Machine-learning estimates, not calculations

ML-HSE06 gives the Si monovacancy and one Cr atom in an interstitial position side by side in silicon (remark: shallow levels aren't counted) a position of the 0/-1 level above the VBM of 0.75 eV. estimated HSE06 predicts that the P_Si-Li_i complex in 4H-SiC (remark: shallow levels aren't counted) has a ε(+2/0) − E_V of 2.4 eV. estimated HSE06 gives aluminum replacing a carbon atom paired with an iron interstitial in C (space group Fd-3m) (remark: shallow levels aren't counted) a ε(+1/0) above the valence band maximum of 2.08 eV. estimated DFT-HSE06 predicts that a pair made of substitutional Mn on the Ga site and an interstitial vanadium atom in AsGa has an association energy for Fermi level at the conduction band minimum (positive means attraction) of 0.68 eV. ML-predicted HSE06 predicts that a complex of F replacing an O atom and W at a Si site in hafnon (HfSiO4) has a binding energy (positive if they attract) (F_O(-1) + W_Si(0) → F_O–W_Si(-1)) of 1.41 eV. ML-HSE06 predicts that the Nb_Hf-F_i pair in baddeleyite-type HfO2 (remark: shallow levels aren't counted) has a +1/0 charge-state transition energy above the VBM of 0.9 eV. surrogate HSE06 gives the Na_Si-Zn_Si complex in Si2N2O (space group Cmc21) a pair binding energy (Na_Si(0) + Zn_Si(0) → Na_Si–Zn_Si(0)) of 1.74 eV. ML-estimated HSE06 predicts that Ag on In's site next to interstitial C in In0.5Ga0.5As, with In and Ga in alternate (001) planes (the real alloy is mostly random) (remark: shallow levels aren't counted) has a transition level above valence band (+1/0) of 0.02 eV. surrogate HSE06 gives Si(i)^-2 in Ge (diamond-cubic) a migration enthalpy of 0.77 eV. ML-r2SCAN gives interstitially diffusing Cd, q = +2 in zinc-blende ZnTe a rate-limiting migration barrier of 0.42 eV. ML-HSE06 predicts that Cd on La's site next to Lu on La's site in rhombohedral LaAlO3 (remark: shallow levels aren't counted) has a ε(0/-1) above the valence band maximum of 0.55 eV. ML-HSE06 gives substitutional Ca on the Al sublattice next to interstitial Cu in theta-Al2O3 (space group C2/m) an energy gain upon Ca_Al(-1) + Cu_i(+1) → Ca_Al–Cu_i(0) of 0.82 eV. ML-predicted HSE06 predicts that a complex of Ta at a site normally held by Si and Ti at a site normally held by Si at nearest-neighbour separation in beta-Si3N4 (space group P63/m) (remark: shallow levels aren't counted) has a ε(+1/0) − E_V of 2.71 eV. surrogate HSE06 gives the Sb_Zn-Sc_Zn complex in zinc-blende ZnSe (space group F-43m) a pair binding energy for a Fermi level at mid-gap of -0.2 eV. surrogate HSE06 gives a Lu_Ti substitution next to a C interstitial in rutile TiO2 a E_B (neutral) of 2.6 eV. estimated r2SCAN predicts that the interstitial Ta atom with charge +2 in β-Ga2O3 has a migration energy of 1.13 eV. ML-estimated HSE06 gives the W_Zr substitutional defect with a single Mg atom replacing Hf as its nearest neighbour in Hf0.5Zr0.5O2 in hafnia's polar orthorhombic form, with Hf and Zr in alternate (001) planes an energy lowering upon pairing, Mg_Hf(-2) + W_Zr(+2) → Mg_Hf–W_Zr(0) of 0.93 eV. ML-HSE06 gives In on the Zn site beside Ca in place of one Zn atom in wurtzite ZnO an energy gain upon Ca_Zn(0) + In_Zn(+1) → Ca_Zn–In_Zn(+1) of 0.01 eV. ML-HSE06 gives a Ga_Y substitution next to a lanthanum atom occupying an yttrium site in C-type Y2O3 an energy released by the reaction Ga_Y(0) + La_Y(0) → Ga_Y–La_Y(0) of 0.25 eV. ML-estimated HSE06 gives a Sr_Zr substitution beside a Fe_Zr substitution in monoclinic ZrO2 a binding energy for Fe_Zr(-2) + Sr_Zr(-2) → Fe_Zr–Sr_Zr(-4) of -0.55 eV. ML-predicted r2SCAN predicts that the S_Ta-V_Ta pair in bcc Ta has a kinetic barrier to long-range diffusion of 1.18 eV. ML-predicted HSE06 predicts that the nearest-neighbour configuration of Si on the Ti sublattice and a single Cu interstitial in tetragonal SrTiO3 has a binding energy for E_F pinned at the conduction band's bottom of 0.18 eV. ML-HSE06 predicts that a complex of a S atom occupying an O site and a H atom at an interstitial site in bixbyite In2O3 (remark: shallow levels aren't counted) has a transition level above valence band (+7/+5) of 0.38 eV. ML-estimated HSE06 gives a P_Ga substitution next to silicon in place of one gallium atom in wurtzite GaN (space group P63mc) (remark: shallow levels aren't counted) a position of the +3/+1 level above the VBM of 2.38 eV. ML-estimated HSE06 gives the Ga interstitial, q = +1 in SiO2 (space group P3221) (α-quartz) a migration energy of 0.23 eV. ML-estimated HSE06 gives a Ga_N substitution next to a Zn_Al substitution in wurtzite AlN (remark: shallow levels aren't counted) an energy of the +4/+3 transition above the valence band top of 0.17 eV. ML-HSE06 gives Cr_int carrying total charge +2 in YOF (rhombohedral) a hopping barrier for long-range diffusion of 2.05 eV. ML-estimated HSE06 predicts that the 1NN complex of one B atom in place of a host W atom with one Sr atom in place of a host W atom in 2H-WSe2 (space group P63/mmc) has an energy gain upon B_W(-1) + Sr_W(-1) → B_W–Sr_W(-2) of 1.21 eV. ML-HSE06 gives the nearest-neighbour configuration of Sc substituting for B and S substituting for N in cubic BN a stabilization energy of the pair in S_N(+1) + Sc_B(0) + 2 e⁻ → S_N–Sc_B(-1) of -0.1 eV. ML-DFT (r2SCAN) gives interstitial vanadium diffusion in zinc-blende ZnS (1+ charge state) a migration barrier of 0.93 eV. estimated HSE06 gives a complex of a Cd_La substitution and a vacant O site in hexagonal La2O3 a binding energy (positive if they attract) (Cd_La(-3) + v_O(-1) → Cd_La–v_O(-4)) of 0.62 eV. ML-estimated HSE06 gives diffusing Au interstitials [+1] in BAs (space group F-43m) (zinc-blende) a long-range migration barrier of 1.19 eV.